Task: estimate the ML-r2SCAN+rVV10 result for a cubic Si(110)/hexagonal MnSb(101̄0) stack (remark: this method failed a lab check).
Answer: work of separation 1.8 J m-2

Task: estimate the ML-r2SCAN result for trigonal BaO₆Sb₂Zr [No. 164].
Answer: static k value 12